## Ba2Sc4Cr4Se3S8 (P-1)
ML-HSE06 results
predicted band gap: 1.3 eV

## BaCaAg2O8 (C2/m, No. 12)
ML-HSE06 results
predicted band gap: 1.6 eV

## Ca2Si2TeSeO12 (C2/c, No. 15)
ML-DD-RSH-CAM with spin-orbit coupling results
predicted band gap: 6.8 eV

## Zn2Al2PN5 (Pna21, No. 33)
ML-HSE06 results
predicted band gap: 4.7 eV

## Nb2Se (P4/ncc, No. 130)
ML-HSE06 results
predicted band gap: 0.0 eV

## RaZrS3 (P63/mmc)
ML-HSE06 results
predicted band gap: 0.7 eV

## Ti2GeO2 (C2/m, No. 12)
ML-HSE06 results
predicted band gap: 0.0 eV

## Be36Ge(ON2)35N2 (I-42m, No. 121)
ML-HSE06 results
predicted band gap: 3.7 eV

## Y2Si5WN4O10 (Cm, No. 8)
ML-HSE06 results
predicted band gap: 3.6 eV

## KSc24Te27 (C2/m, No. 12)
ML-HSE06 results
predicted band gap: 0.0 eV

## Ba6As3Br2Cl (P-3m1)
ML-HSE06 results
predicted band gap: 1.7 eV

## K2Li4O3 (I4/mmm, No. 139)
ML-G0W0 with spin-orbit coupling results
predicted band gap: 5.8 eV